Machine-learning estimates for real and hypothetical materials

ML-DFT-r2SCAN run on amorphous Mo₃₆W₃₈Zr₂₆ (remark: a learned potential made the glass; the modulus is about 15% above a fully relaxed glass's) finished: tensile modulus = 135 GPa
ML-DFT-r2SCAN run on IrPdCu [I4mm, #107] finished: formation energy per atom = 0.1 eV per atom
ML-r2SCAN+rVV10 with HSE06 band edges run on monolayer MoS₂ in contact with Pd(111) (remark: this method failed a lab check) finished: n-type Schottky barrier = 0.9 eV
ML-r2SCAN+U run on AgCoV₂O₇ [P-1, #2], (100) facet finished: surface energy σ = 0.5 J/m2
ML-DFT-r2SCAN run on BeSi₄Se₉ [P4₂/mnm, #136], (100) facet finished: ionization potential = 6.0 eV
ML-DFT-HSE06 run on Nb3CrAs3P3O24 [R3] finished: high-frequency relative permittivity = 3.2
ML-r2SCAN+rVV10 run on Ag(111) on Al-ended Ta2AlC(0001) (211 MAX structure) (remark: this method failed a lab check) finished: W_sep = 2.7 J/m2
ML-r2SCAN+rVV10 run on TiSbO₃(AsO₄) [P2₁, #4] finished: estimated band-gap energy = 3.0 eV
ML-r2SCAN+rVV10 with HSE06 band edges run on Fm-3m Au(111) on P-3m1 AgScSe2(0001) (remark: this method failed a lab check) finished: n-type Schottky barrier = 1.3 eV
ML-r2SCAN+rVV10 run on TeO₄ [C2/c, #15] finished: effective hole mass = 5 mₑ
ML-r2SCAN+D4 run on LiAgSe [R-3m, #166] finished: K0 = 48 GPa
ML-r2SCAN+rVV10 with HSE06 band edges run on interface between NiAl(110) and Zr-terminated CaZrO₃(010) (orthorhombic perovskite type) finished: n-type Schottky barrier = 2.1 eV